Predictions of a model fitted to DFT for known or invented materials.

Lu2Pt2O7 [Fd-3m] by ML-r²SCAN -> electron polaron stabilization energy 74 meV
Sb<sub>2</sub>Te<sub>3</sub> [P2<sub>1</sub>/c, no. 14] by ML-r2SCAN+rVV10 and r2SCAN -> electron polaron stabilization energy 5 meV
Li<sub>2</sub>CdGeSe<sub>2</sub>S<sub>2</sub> [C2, no. 5] by ML-r²SCAN -> electron polaron stabilization energy 29 meV
CaPd(BO3)2 [R-3] by ML-r²SCAN -> electron polaron stabilization energy 207 meV
Ga<sub>2</sub>Zr<sub>2</sub>O<sub>7</sub> [P2<sub>1</sub>/c, no. 14] by ML-r²SCAN -> electron polaron stabilization energy 161 meV
Mg2CaZnSe4 [I-42m] by ML-r2SCAN+rVV10 and r2SCAN -> electron polaron stabilization energy 30 meV
Sr<sub>3</sub>MoN<sub>4</sub> [Pmn2<sub>1</sub>, no. 31] by ML-r²SCAN -> electron polaron stabilization energy 115 meV
SrAl<sub>2</sub>O<sub>4</sub> [Ama2, no. 40] by ML-r²SCAN -> electron polaron stabilization energy 159 meV
Cs3BS3 [P21/m] by ML-r²SCAN -> electron polaron stabilization energy 116 meV
K3AuTe2 [R-3c] by ML-r2SCAN+rVV10 and r2SCAN -> electron polaron stabilization energy 28 meV
Ca<sub>3</sub>Ga<sub>2</sub>P<sub>2</sub>S<sub>3</sub>O<sub>8</sub> [Cmc2<sub>1</sub>, no. 36] by ML-r2SCAN+rVV10 and r2SCAN -> electron polaron stabilization energy 126 meV
CsCdAs [P4/nmm, no. 129] by ML-r2SCAN+rVV10 and r2SCAN -> electron polaron stabilization energy 11 meV
Mg<sub>2</sub>SeO [P3m1, no. 156] by ML-r²SCAN -> electron polaron stabilization energy 58 meV
Ca2SnGe4MoO12 [C2/m] by ML-r²SCAN -> electron polaron stabilization energy 115 meV
Ti3Nb2In6O20 [P-1] by ML-r²SCAN -> electron polaron stabilization energy 188 meV
Cd<sub>2</sub>In<sub>2</sub>Te<sub>5</sub> [P-3m1, no. 164] by ML-r2SCAN+rVV10 and r2SCAN -> electron polaron stabilization energy 6 meV